Surrogate-model predictions

ML-estimated HSE06 run on 3C-SiC, C in place of one Si atom beside substitutional Br on the C sublattice finished: reaction energy gain for Br_C(+1) + C_Si(0) → Br_C–C_Si(+1) = 2.08 eV
ML-predicted HSE06 run on monoclinic HfO2, Ba replacing a Hf atom paired with a Hf atom at an interstitial site (remark: shallow levels aren't counted) finished: transition level below conduction band (+2/+1) = 1.68 eV